Surrogate-model predictions

monoclinic ZrO2 in P21/c, interstitial N directly beside a single Mg atom replacing Zr | ML-HSE06 | complex binding energy for total charge +3 1.88 eV
α-Al2O3, O atom at an interstitial site beside Ca at an Al site | ML-estimated HSE06 | binding energy in the neutral charge state 1.56 eV
bulk 2H-MoS2, single Nb atom replacing Mo in the first coordination shell of the B-on-Mo substitution | estimated HSE06 | binding energy (positive if they attract) (between neutral defects) 0.33 eV
zinc-blende GaSb, silicon substituting for antimony paired with an Y_Ga substitution | estimated HSE06 | pair binding energy for a Fermi level at the valence band's top 0.13 eV
hafnon, HfSiO4, Al on Si's site next to interstitial K | estimated HSE06 | pair binding energy for a Fermi level at the conduction band's bottom -0.44 eV
zircon (ZrSiO4), complex of tin replacing a silicon atom and an extra, interstitial nickel atom | ML-estimated HSE06 | pair binding energy (Sn_Si(0) + Ni_i(0) → Sn_Si–Ni_i(0)) 0.57 eV
Hf0.5Zr0.5O2 in hafnia's polar orthorhombic form, with Hf and Zr in alternate (001) planes, lanthanum replacing a hafnium atom paired with titanium at a zirconium site | ML-HSE06 | charge-conserving binding energy for La_Hf(-1) + Ti_Zr(-2) → La_Hf–Ti_Zr(-3) -0.16 eV
alpha-quartz GeO2 in P3121, Cd_Ge substitutional defect immediately neighbouring the Sn-on-Ge substitution | surrogate HSE06 | binding energy (positive if they attract) (Fermi level at mid-gap) -0.01 eV
zinc-blende GaP in F-43m, calcium in place of one gallium atom paired with interstitial copper | ML-HSE06 | binding energy associated with Ca_Ga(-1) + Cu_i(+1) → Ca_Ga–Cu_i(0) 0.64 eV
germanium, extra H atom between lattice sites paired with the Mn_i defect at nearest-neighbour distance | estimated HSE06 | reaction energy gain for H_i(-1) + Mn_i(+1) → H_i–Mn_i(0) 1.63 eV
rhombohedral LaAlO3, As on Al's site next to interstitial Fe | surrogate HSE06 | binding energy with the Fermi level at the valence band's top -1.29 eV
wurtzite BeO, F on O's site next to interstitial Fe | surrogate HSE06 | complex binding energy with E_F at mid-gap -0.25 eV